Estimates, from a fitted model

# ML-estimated energy gap [eV]; ML-estimated Debye temperature [K]
Ba0.02Ca0.98S: 4.51, 428
Cs2Co(SO3)2: 3.74, 258
Be0.06Mg0.94O: 7.73, 920
KYO2: 6.05, 463
Mn0.92Cd0.08O: 3.44, 476
NaCl0.04F0.96: 10.38, 474
RbAlSe2: 3.53, 162
NaLuSO: 4.62, 339
Sb2Te0.2Se2.8: 0.98, 178
KHgBr3: 3.10, 126
K2SnCl4: 3.86, 184
Ga8Sb2S15: 2.83, 259
Eu2ZnSn2S6O: 1.98, 238
Cd0.8Mg0.2Se: 2.16, 188
GaAs0.6Sb0.4: 0.80, 305
Al0.99Ga0.01Sb: 1.66, 295
Bi3CrWO9: 2.03, 316
Rb2ZnGe3Se8: 2.27, 173
Sr3Nd(PO4)3: 7.00, 455
TlBi0.5Sb0.5Te2 [R-3m]: 0.14, 158
YH0.92Br1.5I0.5: 4.02, 202
Ni0.75Ba0.25S2: 0.95, 320
KAlSn2Se6: 2.05, 173
KSr2Nb3O10 [P21/m]: 3.38, 429
Ca2La2Se2O3: 3.30, 292
BaMgCu(PO4)2 [P-1]: 3.06, 412
Lu0.98Sm0.02F3 [Pnma]: 10.01, 350
SiO1.4Se0.6: 5.14, 338
NbAgWO6: 3.08, 305
KYGeSe4: 2.24, 189
Cu2Zn0.2Cd0.8SnS4: 1.38, 277
YHSe: 2.25, 369